Surrogate-model predictions

compound	symmetry	system	method	result
baddeleyite-type HfO₂	-	H–Sn defect pair (Hᵢ–Sn_Hf)	estimated HSE06	E_bind for neutral pair from neutral constituents (energy released on pairing) 1.13 eV
β-Ga₂O₃	-	S–As defect pair (S_O–As_Ga)	estimated HSE06	E_bind for (As_Ga–S_O)•••• formed from As_Ga•• + S_O•• (energy released on pairing) -1.1 eV
alpha-quartz SiO2	P3221	Ga on O's site next to P on Si's site	estimated HSE06	E_bind for (Ga_O–P_Si)•••• formed from Ga_O••• + P_Si• (energy released on pairing) -1.28 eV